| crystal | space group | functional | remark | result |
|---|---|---|---|---|
| RbCa23Zr3TaO32 | Amm2 | ML-r²SCAN | - | E_form -3.26 eV atom⁻¹ |
| amorphous 61.6MgO·25.8Al₂O₃·12.6TiO₂ | - | ML-r²SCAN | a learned potential made the glass | ΔE_f -3.00 eV atom⁻¹ |